Surrogate-model predictions

Compound & Space group & Case & Theory & Remark & Result \\
\hline
wurtzite GaN & P63mc & B on Ga's site next to interstitial Ni & ML-HSE & shallow levels aren't counted & donor level (+1/0) above E$_v$ 1.93 eV \\
monoclinic HfO$_2$ & P2$_1$/c & diffusion of interstitial P, charge state +1 & ML-predicted r²SCAN & - & migration barrier 2.26 eV \\
wurtzite AlN & - & complex of a Co interstitial defect and B replacing Al & ML-HSE & - & E$_{bind}$ for p-type limit, E$_F$ = E$_v$ (isolated defects minus complex) 0.66 eV \\
4H-SiC & P6$_3$mc & complex of a Ni interstitial defect and a Cr interstitial defect & ML-estimated HSE & - & E$_{bind}$ for ($\mathrm{Cr_{i}}$–$\mathrm{Ni_{i}}$)$^{•}$ formed from $\mathrm{Cr_{i}}^{•}$ + $\mathrm{Ni_{i}}^{×}$ (isolated defects minus complex) 0.78 eV \\
rock salt MgO & - & complex of Na replacing Mg and Ge replacing Mg & estimated HSE & - & E$_{bind}$ for neutral defects (isolated defects minus complex) 4.26 eV \\
zinc blende ZnTe & F$\bar{4}$3m & diffusion of interstitial W, charge state +4 & surrogate r²SCAN & - & migration barrier 1.43 eV \\
bcc Mo & Im$\bar{3}$m & Mo-vacancy-assisted migration of Mo-site Bi & ML-estimated r²SCAN & - & migration barrier 1.77 eV \\
beta-Ga$_2$O$_3$ & - & complex of Mn replacing Ga and Cl replacing O & ML-estimated HSE & shallow levels aren't counted & donor level (+1/0) below E$_c$ 1.95 eV \\
HfZrO4 & Pc & Mn on Hf's site next to a vacancy of O, an ordered alloy & ML-estimated HSE & - & E$_{bind}$ for ($\mathrm{Mn_{Hf}}$–$\mathrm{v_{O}}$)′ formed from $\mathrm{Mn_{Hf}}$′′ + $\mathrm{v_{O}}^{•}$ (isolated defects minus complex) 1.13 eV \\
InGaZnO$_4$ & P2/m & complex of a N interstitial defect and Ca replacing Zn, ordered alloy & estimated HSE & - & E$_{bind}$ for ($\mathrm{Ca_{Zn}}$–$\mathrm{N_{i}}$)$^{•••}$ formed from $\mathrm{Ca_{Zn}}^{×}$ + $\mathrm{N_{i}}^{•••}$ (isolated defects minus complex) 0.09 eV \\
alpha-Al$_2$O$_3$ & - & complex of P replacing O and In replacing Al & surrogate HSE & - & E$_{bind}$ for ($\mathrm{In_{Al}}$–$\mathrm{P_{O}}$)′ formed from $\mathrm{In_{Al}}^{×}$ + $\mathrm{P_{O}}$′ (isolated defects minus complex) 0.47 eV \\
zinc-blende InP & F-43m & Mn on In's site next to Mo on In's site & ML-HSE & - & E$_{bind}$ for ($\mathrm{Mn_{In}}$–$\mathrm{Mo_{In}}$)$^{••}$ formed from $\mathrm{Mn_{In}}^{×}$ + $\mathrm{Mo_{In}}^{••}$ (isolated defects minus complex) 0.52 eV \\
AlAs & F-43m & Ge migration by the interstitial mechanism, zinc-blende, charge +4 & ML-estimated r²SCAN & - & migration barrier 1.94 eV \\
α-quartz SiO$_2$ & P3$_2$21 & complex of a H interstitial defect and Al replacing Si & ML-HSE & - & E$_{bind}$ for ($\mathrm{Al_{Si}}$–$\mathrm{H_{i}}$)′′ formed from $\mathrm{Al_{Si}}$′ + $\mathrm{H_{i}}$′ (isolated defects minus complex) -0.9 eV \\
diamond cubic Si & Fd$\bar{3}$m & complex of a Na interstitial defect and a Cl interstitial defect & surrogate HSE & - & E$_{bind}$ for neutral defects (isolated defects minus complex) 0.6 eV \\
zinc blende Si$_{0.5}$Ge$_{0.5}$ & - & complex of a Cr interstitial defect and Ga replacing Si, ordered alloy & ML-HSE & - & E$_{bind}$ for neutral defects (isolated defects minus complex) 1.31 eV \\
rutile TiO$_2$ & P4$_2$/mnm & Ti-vacancy-assisted migration of Ti-site Y, charge state -5 & ML-r²SCAN & - & migration barrier 2.02 eV \\
zinc blende GaAs & F$\bar{4}$3m & complex of Se replacing As and Li replacing Ga & ML-estimated HSE & - & E$_{bind}$ for neutral defects (isolated defects minus complex) 2.12 eV \\
zinc blende ZnSe & F$\bar{4}$3m & diffusion of interstitial Ge, charge state 0 & surrogate HSE & - & migration barrier 0.64 eV \\
cubic BAs & F-43m & Mg on B's site next to Sc on B's site & ML-predicted HSE & shallow levels aren't counted & acceptor level (0/-1) below E$_c$ 1.61 eV \\
HfSiO4 & I41/amd & F on O's site next to interstitial Fe & ML-HSE & - & E$_{bind}$ for ($\mathrm{F_{O}}$–$\mathrm{Fe_{i}}$)$^{•}$ formed from $\mathrm{F_{O}}^{•}$ + $\mathrm{Fe_{i}}^{×}$ (isolated defects minus complex) 0.51 eV \\
rutile SnO$_2$ & P4$_2$/mnm & complex of Lu replacing Sn and F replacing O & surrogate HSE & - & E$_{bind}$ for ($\mathrm{F_{O}}$–$\mathrm{Lu_{Sn}}$)$^{•}$ formed from $\mathrm{F_{O}}^{•}$ + $\mathrm{Lu_{Sn}}^{×}$ (isolated defects minus complex) 0.54 eV \\
In2O3 & Ia-3 & Ga migration by the vacancy mechanism, bixbyite, on O's site, paired with a vacancy of O, charge +1 & estimated HSE & - & migration barrier 2.56 eV \\
rutile GeO$_2$ & P4$_2$/mnm & complex of Zr replacing Ge and Mg replacing Ge & ML-estimated HSE & - & E$_{bind}$ for ($\mathrm{Mg_{Ge}}$–$\mathrm{Zr_{Ge}}$)′ formed from $\mathrm{Mg_{Ge}}$′ + $\mathrm{Zr_{Ge}}^{×}$ (isolated defects minus complex) 0.25 eV \\
hexagonal La$_2$O$_3$ & P$\bar{3}$m1 & diffusion of interstitial Ta, charge state +2 & estimated r²SCAN & - & migration barrier 1.72 eV \\
B4 ZnO & - & complex of a Mn interstitial defect and F replacing O & estimated HSE & - & E$_{bind}$ for ($\mathrm{F_{O}}$–$\mathrm{Mn_{i}}$)$^{••••}$ formed from $\mathrm{F_{O}}^{•}$ + $\mathrm{Mn_{i}}^{•••}$ (isolated defects minus complex) -1.49 eV \\
GaSb & F-43m & Zr migration by the interstitial mechanism, zinc-blende, charge +2 & ML-predicted r²SCAN & - & migration barrier 1.58 eV \\
CuAu-I ordered InGaAs2 & P-4m2 & Be on In's site next to Li on Ga's site, an ordered alloy & surrogate HSE & - & E$_{bind}$ for E$_F$ = E$_v$ + E$_g$/2 (isolated defects minus complex) -0.2 eV \\
tetragonal SrTiO$_3$ & - & complex of La replacing Ti and Fe replacing Sr & ML-estimated HSE & shallow levels aren't counted & double acceptor level (-1/-2) above E$_v$ 3.06 eV \\
β-Si$_3$N$_4$ & P6$_3$/m & diffusion of interstitial Ti, charge state +4 & estimated r²SCAN & - & migration barrier 0.62 eV \\